# ML estimates for known or invented materials (not calculations)

We ran ML-r2SCAN on Hf3OPSi (space group P-3m1, no. 164) and found that its plasma frequency is 3.09 eV.